Machine-learning estimates, not calculations

Crystal & Symmetry & Case & Method & Result \\
\hline
monoclinic HfO2 & P21/c & As_O-In_Hf complex & surrogate HSE06 & binding energy with pair and constituents neutral 2.58 eV \\
3C-SiC & - & Al_Si-Co_C complex & ML-HSE06 & binding energy evaluated at the valence band's top 1.81 eV \\
beta-Ga2O3 & C2/m & vacant Ga site as a nearest neighbour of an extra Cu atom between lattice sites & ML-HSE06 & fixed-charge binding energy for v_Ga(-1) + Cu_i(+2) → v_Ga–Cu_i(+1) 2.91 eV \\
hexagonal La2O3 & - & Ga_La-Cl_i complex & ML-estimated HSE06 & pair binding energy at total charge +2 0.67 eV \\
wurtzite GaN & P63mc & Lu atom occupying a Ga site next to interstitial Ga & ML-predicted HSE06 & binding energy of the +3 complex 1.01 eV \\
β-Si$_3$N$_4$ & - & complex formed by a Mg-on-Si substitution and vanadium in an interstitial position & ML-estimated HSE06 & pairing energy (Mg$_{Si}$′′ + vanadium$_{i}^{••}$ ⇌ (Mg$_{Si}$–vanadium$_{i}$)$^{×}$, isolated defects minus complex) 3.04 eV \\
zincite (ZnO) & - & complex of a lithium atom occupying a zinc site and niobium in place of one zinc atom & estimated HSE06 & binding energy evaluated at mid-gap 1.53 eV \\
monoclinic ZrO2 & P21/c & Co interstitial paired with a Fe atom at an interstitial site & ML-HSE06 & Fermi-level-dependent binding energy at mid-gap -0.03 eV \\
diamond cubic Si & Fd-3m & nearest-neighbor pair of interstitial hydrogen and phosphorus in place of one silicon atom & ML-HSE06 & binding energy at E_F = the conduction band's bottom 0.95 eV \\
zinc-blende InP & F-43m & nearest-neighbour configuration of a single K interstitial and B occupying one In site & surrogate HSE06 & binding energy evaluated at mid-gap 0.07 eV \\
diamond & - & B at a site normally held by C and an interstitial Mn atom side by side & estimated HSE06 & fixed-charge binding energy for B_C(-1) + Mn_i(0) → B_C–Mn_i(-1) 0.52 eV \\
rutile (TiO2) & - & 1NN complex of one C atom in place of a host Ti atom with substitutional Ga on the Ti site & ML-estimated HSE06 & neutral binding energy 0.54 eV \\
α-Al2O3 & - & Be_Al-Ta_Al complex & estimated HSE06 & energy released by the reaction Be_Al(-1) + Ta_Al(-2) → Be_Al–Ta_Al(-3) -0.37 eV \\
α-quartz SiO2 & P3221 & empty O lattice site immediately neighbouring a single K interstitial & ML-HSE06 & binding energy associated with v_O(0) + K_i(-1) → v_O–K_i(-1) 0.87 eV \\
zinc-blende GaAs & F-43m & Co_i-F_i complex & ML-HSE06 & binding energy associated with Co_i(+1) + F_i(-1) → Co_i–F_i(0) 0.55 eV \\